Surrogate-model predictions

Q: What does ML-predicted r2SCAN+rVV10 give for a hexagonal AuSn(0001)/tetragonal Cr5B3(112) junction?
A: The work of separation is 3.2 J/m².

Q: What does ML-predicted r2SCAN+rVV10 give for P63/mmc PtSb(10-10) on P4/mbm Ta3B2(111)?
A: The work of separation is 3 J/m².

Q: What does ML-predicted r2SCAN+rVV10 give for a cubic BaSnO3(100)/cubic TiCoSb(100) junction?
A: The work of separation is 2.2 J/m².

Task: estimate the ML-predicted r2SCAN+rVV10 result for F-43m SiC(110) on Pnnm RuSb2(110).
Answer: work of separation 2.1 J/m²